# Values estimated by a neural network for known or invented materials (not first-principles results)

At the ML-r2SCAN+rVV10 and r2SCAN level, LaAlSe2 (Cm) shows a largest longitudinal g of 23 mV m/N.
At the ML-DFT-r2SCAN level, AlNbO4 (Pnc2) shows a largest longitudinal g of 48 mV m/N.
According to ML-DFT-r2SCAN, SrCd2WN4 (P4mm) has a largest longitudinal g of 80 mV m/N.
According to ML-r2SCAN and HSE06, La3FeAlSe7 (P63) has a largest longitudinal g of 190 mV m/N.
At the ML-r2SCAN+rVV10 and r2SCAN level, MgCdS2 (Pm) shows a largest longitudinal g of 116 mV m/N.
According to ML-r2SCAN+rVV10 and r2SCAN, MgCdTe2 (R3m) has a largest longitudinal g of 47 mV m/N.
According to ML-DFT-r2SCAN, Mg4BeTe5 (I-4) has a largest longitudinal g of 33 mV m/N.
At the ML-r2SCAN+rVV10 and r2SCAN level, Na2Pb2TeSe2 (R3m) shows a largest longitudinal g of 69 mV m/N.
According to ML-DFT-r2SCAN, CdCu5SnBi3S10 (P1) has a largest longitudinal g of 71 mV m/N.
According to ML-DFT-r2SCAN, WMoO6 (Pm) has a largest longitudinal g of 94 mV m/N.
According to ML-DFT-r2SCAN, AlV2Ga3Co2O12 (R3) has a largest longitudinal g of 18 mV m/N.
At the ML-r2SCAN+U and HSE06 level, Mo(HTeO2)3 (R3m) shows a largest longitudinal g of 228 mV m/N.
According to ML-DFT-r2SCAN, Ag6TaVS8 (P-4m2) has a largest longitudinal g of 105 mV m/N.
At the ML-r2SCAN+rVV10 and r2SCAN level, ZnCdTe3S (P3m1) shows a largest longitudinal g of 95 mV m/N.
At the ML-r2SCAN+rVV10 and r2SCAN level, KCuZnSiTe4 (I-4) shows a largest longitudinal g of 35 mV m/N.
According to ML-r2SCAN+U and HSE06, Y2MnGaO5 (Ima2) has a largest longitudinal g of 45 mV m/N.
According to ML-DFT-r2SCAN, In2TeO6 (P321) has a largest longitudinal g of 11 mV m/N.
According to ML-DFT-r2SCAN, KH2PO4 (C2) has a largest longitudinal g of 82 mV m/N.
According to ML-DFT-r2SCAN, Cu2GaBSe4 (I-4) has a largest longitudinal g of 8 mV m/N.
At the ML-r2SCAN+U and HSE06 level, TiVO4 (Pmn21) shows a largest longitudinal g of 28 mV m/N.
At the ML-DFT-r2SCAN level, Cd3Ge3Sb3As2P (P1) shows a largest longitudinal g of 10 mV m/N.
At the ML-r2SCAN+U and HSE06 level, Mn2Ga4Co2P2O15 (P21) shows a largest longitudinal g of 33 mV m/N.
According to ML-r2SCAN+rVV10 and r2SCAN, HfS2Se6 (R3) has a largest longitudinal g of 59 mV m/N.
At the ML-DFT-r2SCAN level, Sr6(ScP4O16)(PO4) (I-4c2) shows a largest longitudinal g of 33 mV m/N.
According to ML-DFT-r2SCAN, Rb2Mo3O9(IrO3) (P63) has a largest longitudinal g of 124 mV m/N.
At the ML-r2SCAN+U and HSE06 level, In6Fe2Mo5O24 (C2) shows a largest longitudinal g of 22 mV m/N.
According to ML-DFT-r2SCAN, GeNbOI2Cl2F (P1) has a largest longitudinal g of 225 mV m/N.
At the ML-DFT-r2SCAN level, InTiSbO6 (P42nm) shows a largest longitudinal g of 6 mV m/N.
According to ML-r2SCAN+rVV10 and r2SCAN, Mg3Te2S (Cc) has a largest longitudinal g of 77 mV m/N.
According to ML-r2SCAN+rVV10 and r2SCAN, HgBeTe2 (Cm) has a largest longitudinal g of 18 mV m/N.
At the ML-DFT-r2SCAN level, Bi6TiO8(PO4)2 (C2) shows a largest longitudinal g of 51 mV m/N.
At the ML-r2SCAN and HSE06 level, AgAlCo4Se8 (F-43m) shows a largest longitudinal g of 10 mV m/N.